Q: What does ML-DD-RSH-CAM give for Mo replacing As (MoAs) in Zn2Y2As3 in C2/m (remark: further charges may be stable)?
A: The E(+/0) - E_VBM is 0.10 eV.

Task: estimate the ML-r²SCAN result for GaAu2Pd6 in C2/m.
Answer: E_f -0.24 eV atom⁻¹

Task: estimate the ML-r2SCAN+rVV10 with HSE06 band edges result for tetragonal ZnF2 (101) deposited on trigonal HfS2 (0001).
Answer: VBO (ZnF2 relative to HfS2) -2.57 eV

Task: estimate the ML-PBEsol result for the (001) surface of Ga3AuNd in I4mm.
Answer: surface energy 1.25 J m⁻²

Q: What does ML-r2SCAN+rVV10 with HSE06 band edges give for Ni (111) on a rutile-type ZnF2 (100) substrate?
A: The n-type Schottky barrier height is 1.87 eV.

Task: estimate the ML-r2SCAN with HSE06 band edges result for P replacing S (PS) in GaMg2CuS4 in I-42m (in the growth regime where the defect forms most readily) (remark: further charges may be stable).
Answer: ΔH_f (E_F = E_VBM + E_g/2) 1.41 eV

Task: estimate the ML-r2SCAN+rVV10 result for Im-3m Mo(111) on P6/mmm CoSn(20-21) (remark: this method failed a lab check).
Answer: work per unit area to separate the interface into two free surfaces 3.80 J m⁻²

Task: estimate the ML-r2SCAN+rVV10 with HSE06 band edges result for a rhombohedral Mo3Te4 (10-11) contact on cubic C (110) (remark: this method failed a lab check).
Answer: n-type Schottky barrier height 3.88 eV

Task: estimate the ML-r²SCAN result for the (110) surface of TiPbSr2O6 in Fm-3m.
Answer: surface energy 1.09 J m⁻²

Q: What does ML-r²SCAN give for ScGa2Ag3Sn3 in P63/m (remark: without LO-TO splitting)?
A: The top zone-centre optical mode is 206 cm⁻¹.

Task: estimate the ML-r2SCAN+rVV10 with HSE06 band edges result for tetragonal AlInP2 (100) [zincblende (110)] deposited on cubic CoAl2O4 (111).
Answer: VBO (AlInP2 relative to CoAl2O4) 1.15 eV

Task: estimate the ML-r²SCAN result for HfMg8ZrN8 in P1.
Answer: estimated band gap E_g 2.25 eV

Q: What does ML-HSE06 + SOC give for a GaAs0.25Sb0.75/AlAs0.25Sb0.75 heterostructure (substrate: In0.75Al0.25As(001)) (remark: this method failed a lab check)?
A: The CBO (AlAs0.25Sb0.75 relative to GaAs0.25Sb0.75) is 0.41 eV.

Q: What does ML-HSE06 + SOC give for a GaSb/Hg0.5625Cd0.4375Se heterostructure (substrate: AlSb(001)) (remark: this method failed a lab check)?
A: The CBO (Hg0.5625Cd0.4375Se relative to GaSb) is -1.01 eV.

Q: What does an ML model of a dielectric-dependent hybrid + SOC give for a β-Al1.5In0.5O3/β-AlIn0.25Ga0.75O3 heterostructure (substrate: β-Ga2O3(−201)) (remark: this method failed a lab check)?
A: The CBO (β-AlIn0.25Ga0.75O3 relative to β-Al1.5In0.5O3) is -0.38 eV.

Q: What does ML-r²SCAN give for RuNiRh4 in Cmmm?
A: The modulus of rigidity (G) is 148 GPa.

Task: estimate the ML-r2SCAN+U result for the (010) surface of V4SrO10 in P-1 (from the bulk band edges).
Answer: ionization energy 5.85 eV

Q: What does an ML model of a dielectric-dependent hybrid + SOC give for β-AlGaO3/β-Al1.5Ga0.5O3 on β-Al0.5In0.5GaO3(−201) (remark: this method failed a lab check)?
A: The VBO (β-AlGaO3 relative to β-Al1.5Ga0.5O3) is 0.19 eV.

Q: What does ML-r²SCAN give for a MgSr/HfO2 stack (remark: a learned potential made the glass)?
A: The ideal work of separation with unrelaxed surfaces is 2.29 J m⁻².

Task: estimate the ML-HSE06 result for the (011) surface of PbTlI3 in Cmcm (from the bulk band edges).
Answer: ionization energy 6.55 eV

Q: What does ML-HSE06 + SOC give for InAs0.0625P0.9375/In0.8125Ga0.1875As0.0625P0.9375 on InP(001) (remark: this method failed a lab check)?
A: The CBO (In0.8125Ga0.1875As0.0625P0.9375 relative to InAs0.0625P0.9375) is 0.04 eV.

Task: estimate the ML-r²SCAN result for MgZnSbF in P4/nmm.
Answer: isotopically pure average lattice thermal conductivity at room temperature (r2SCAN, BTE) 1.67 W/(m K)

Q: What does ML-r2SCAN+rVV10 give for amorphous Hf79Y21 oxynitride with 12% N (remark: a learned potential made the glass)?
A: The modulus of elasticity is 144 GPa.

Q: What does an ML model of a dielectric-dependent hybrid + SOC give for a Ba0.5Ca0.5Zr0.75Ge0.25O3/NaNbO3 heterostructure (substrate: YSc0.25In0.75O3(001)) (remark: this method failed a lab check)?
A: The VBO (Ba0.5Ca0.5Zr0.75Ge0.25O3 relative to NaNbO3) is -0.50 eV.

Task: estimate the ML-r2SCAN+rVV10 result for melt-quenched amorphous Ge–Ba–La–O (15.9 at.% Ge, 15.1 at.% Ba, 8.8 at.% La and 60.2 at.% O) (remark: a learned potential made the glass).
Answer: modulus of elasticity 54 GPa

Q: What does ML-r²SCAN give for the (100) surface of Cu2SrS2 in Pnma (from the bulk band edges)?
A: The ionization energy is 3.39 eV.

Q: What does an ML model of the study of adsorption in HSE06 (starting from r2SCAN's structures) give for the (30-1) surface of Zn2Ge2AsN3 in C2?
A: The E_ads(S) from HSE06 is -0.41 eV.

Task: estimate the ML-r2SCAN and HSE06 result for Fe8K4Te3S9 in C2/m.
Answer: static dielectric constant 10.6

Task: estimate the ML-RPBE result for the (001) surface of CaZr2ON2 in P4/nmm.
Answer: DFT-RPBE adsorption energy E_ads of N 0.77 eV

Task: estimate the ML-r²SCAN result for MgAgCr in Pnma.
Answer: estimated band gap E_g 0.00 eV

Task: estimate the ML-r2SCAN with HSE06's shift result for melt-quenched amorphous Si–Al–O–N (31 at.% Si, 10.3 at.% Al, 21.1 at.% O and 37.6 at.% N) (remark: a learned potential made the glass; this method failed a lab check).
Answer: estimated optical band gap (Tauc) 4.96 eV

Q: What does ML-r²SCAN give for BaP4Hf8 in I4/mmm?
A: The E_f is -0.90 eV atom⁻¹.